Estimates, from a fitted model

# ML-estimated forbidden gap [electron-volts]; ML-estimated heat of formation [eV/atom]; ML-estimated atomic volume [Å³/atom]; ML-estimated Debye characteristic temperature [K]
F₆Rb₂Se is 4.9, -2.33, 17.67, 192
Y₂ZnSe₄ is 1.8, -1.76, 26.5, 239
Cs1.84Rb0.16NaScI6 is 3.0, -1.62, 43.3, 119
Cs₃Hf₂P₅O₁₈ is 6.6, -2.92, 16.49, 346
Ba₅Er₈Zn₃.₄Co₀.₆O₂₁ is 3.4, -3.26, 13.93, 370
CsSc(TiO₃)₂ is 3.5, -3.27, 14.02, 454
Sr2MnCo0.34Cu0.66O5.89 is 1.0, -2.25, 11.95, 409
Rb₀.₉₅K₀.₀₅F (Fm3̄m) is 10.0, -2.88, 22.7, 228